Output of a DFT surrogate for possibly hypothetical materials:

formula, space group, theory, E_form [eV per atom]
Sr4Ce4Mn2Ga2Te5S10, P1, ML-r2SCAN, -1.77
Tb₆Ga₃Si, "Pbcn, orthorhombic", ML-r2SCAN, -0.63